# Machine-learning estimates for possibly hypothetical materials (not calculations)

With ML-r²SCAN+rVV10, we obtain for amorphous Hf61Si27Ba12 oxide (remark: a learned potential made the glass) a volumetric mass density of 6.87 g/cc.
Calculations on SiO₂-Y₂O₃ glass (molar ratio 80.2:19.8) with ML-HSE (remark: a learned potential made the glass) yield a predicted bandgap with tail states of 5.83 eV.
Calculations on SiO₂-Al₂O₃-GeO₂ glass (molar ratio 48.5:18.3:33.1) with ML-r²SCAN+rVV10 (remark: a learned potential made the glass) yield a formation energy relative to the pure elements of -2.64 eV atom⁻¹.
Calculations on SrP(101̄0)/InN(112̄0) with ML-r²SCAN+rVV10 (remark: this method failed a lab check) yield a work per unit area to separate the interface into two free surfaces of 1.63 J m-2.